crystal  space group  case  method  remark  result
Al2Se5  C2/m  point defect O_Se  ML-r2SCAN+rVV10 with HSE06 band edges  further charges may be stable  transition level above valence band (0/-1) 1.37 eV
Sc6Mg23Sb  Fm-3m  neutral point defect V_Sc, Sc-rich  ML-DFT (r2SCAN)  -  formation energy 1.78 eV
AlF3(01-12)/cubic La(100) junction  -  -  ML-r2SCAN+rVV10  this method failed a lab check  work of separation 1.14 J/m²
AlNbO4  Cmcm  -  ML-r2SCAN, quasi-harmonic to first order  -  mean linear thermal expansion at 300 K by r2SCAN 5.1 10⁻⁶/K
KCuMnF6  P42/mmc  -  ML-r2SCAN+U  -  hole mass 1.87 m_e
YCu2Al9  I41/amd  -  ML-DFT (r2SCAN)  -  plasma frequency 4.38 eV
monolayer HfS2 on Ru(10-11)  -  -  ML-r2SCAN+rVV10 with HSE06 band edges  this method failed a lab check  electron barrier 0.49 eV
Zr5Ti9Fe9N11  P2221  -  ML-r2SCAN, quasi-harmonic to first order  -  mean linear thermal expansion at 300 K by r2SCAN 6.8 10⁻⁶/K
PtAl2 on top of AlGaAs2(110)  -  -  ML-DFT (r2SCAN)  -  interface energy 0.97 J/m²
Ti2Ru2Pt2ZnAl  P-4m2  -  ML-DFT (r2SCAN)  -  bulk modulus 223 GPa
SrNiVSn2  P4/nmm  one nickel and one vanadium atom with their lattice sites swapped, charge: 0  ML-DFT (r2SCAN)  -  energy to exchange two nearby atoms 0.78 eV
LaHo3S6  P21/m  -  ML-DFT (r2SCAN)  -  static dielectric constant 15.6
RbTbS2(10-14) on MnTiO3(0001)  -  -  ML-r2SCAN+rVV10 with HSE06 band edges  4f levels left out  valence offset (film less substrate) 0.37 eV
C18H13Au2NO3  P-1  -  ML-r2SCAN+rVV10  -  hole mass 5.5 m_e
LaZr(PO4)2  C2  -  ML-r2SCAN+U  without LO-TO splitting  highest zone-center phonon frequency 1112 cm⁻¹
Pu2Ti2O7  C2/m  (1 2 0)-oriented surface  ML-DFT (r2SCAN)  -  surface energy 0.92 J/m²
La4Mg9Si5C6  I-4m2  -  ML-hybrid DFT (HSE06)  -  estimated band gap 0.00 eV
Ba2NiOsO6  Fm-3m  -  ML-DFT (PBEsol)  -  resistivity at 300 K 98 μΩ cm
Ca2Pt2Sc3  C2/m  -  ML-DFT (r2SCAN)  -  estimated band gap 0.00 eV
O3Ni2Ca2  Immm  -  ML-DFT (r2SCAN)  -  plasma frequency 2.06 eV
β-In0.25Ga1.75O3/β-Al0.25In0.25Ga1.5O3 heterojunction on a (−201) β-Al1.25In0.5Ga0.25O3 substrate  -  -  an ML model of a dielectric-dependent hybrid + SOC  this method failed a lab check  electron barrier from the first layer into the second 0.14 eV
a-Hf0.9La0.1O1.14N0.54  -  -  ML-r2SCAN+rVV10  a learned potential made the glass  density 9.49 g/cm³
Dy2Se3  R-3c  (0001)-oriented surface  ML-DFT (r2SCAN)  4f levels left out  ionization potential 7.11 eV
C11H14N2O3  P1  -  ML-r2SCAN+rVV10  -  mean electron effective mass 6.4 electron masses
triclinic HfZrO4(110) [baddeleyite (110)] covered by ScPt(110)  -  -  ML-r2SCAN+rVV10 with HSE06 band edges  this method failed a lab check  electron barrier 1.11 eV
Co2Si on top of ZnS(110)  -  -  ML-DFT (r2SCAN)  -  interface energy 1.75 J/m²
Bi2Te2Se(0001)/V2O5(001) junction, coincidence cell 2  -  -  ML-r2SCAN+rVV10  this method failed a lab check  work of separation 0.26 J/m²
LiBeF3  C2/c  -  ML-hybrid DFT (HSE06)  -  electronic permittivity 1.86
a-Bi2O3-Ta2O5 (molar ratio 64:36)  -  -  ML-DFT (r2SCAN)  a learned potential made the glass  static dielectric constant 26.9
amorphous Ga0.8Mg0.2O1.4 on InAs  -  -  ML-r2SCAN with hybrid band edges  a learned potential made the glass; this method failed a lab check  electron barrier 1.55 eV
Fr6Sr10Sc2Bi7Sb3  P1  -  ML-hybrid DFT (HSE06)  -  estimated band gap 1.23 eV
monolayer PdSe2 on TiTe2  -  -  ML-r2SCAN+rVV10  -  unrelaxed work of separation 0.27 J/m²